Estimates from a network trained on simulations for materials that may not exist

ML-r2SCAN+rVV10 with HSE06 band edges run on tungsten disulfide (WS2) (space group P63/mmc), vanadium-for-W substitution (remark: further charges may be stable) finished: transition level above valence band (0/-1) = 0.13 eV
ML-r²SCAN run on KRhAs (space group P4/nmm), (103) facet finished: surface energy = 0.40 J/m²
ML-r2SCAN with HSE06 band edges run on SrCuScSe2S (space group Cmcm), Mg-for-Sc substitution, optimal growth conditions for forming the defect (remark: further charges may be stable) finished: formation energy with Fermi level in mid gap = 0.08 eV
ML-r2SCAN+rVV10 run on cubic LiZn(100)/cubic Cu3TaSe4(100) (remark: this method failed a lab check) finished: work of separation = 1.02 J/m²
ML-r²SCAN run on As2SO8 (space group P21/c), (120) facet finished: ionization energy = 9.06 eV
ML-r²SCAN run on Cu alloyed with Tl (T = 400 K) finished: free energy of segregation to grain boundaries = -0.77 eV
ML-r²SCAN run on Cr2Pr2C3 (space group C2/c) (remark: 4f levels left out) finished: estimated band gap = 0.00 eV
ML-r2SCAN+U run on Ba2ZnUO6 (space group Fm-3m) finished: estimated band gap = 2.29 eV